Surrogate-model predictions

With estimated HSE06, we obtain for the first-neighbour pair formed by an extra Ni atom between lattice sites and the K_Hf substitutional defect in monoclinic HfO2 (remark: shallow levels aren't counted) a ε(0/-1) referenced to the valence band edge of 1.86 eV.

With ML-predicted HSE06, we obtain for one H atom in an interstitial position immediately neighbouring Sn substituting for Al in α-Al2O3 in R-3c (remark: shallow levels aren't counted) a transition level above valence band (+2/0) of 4.45 eV.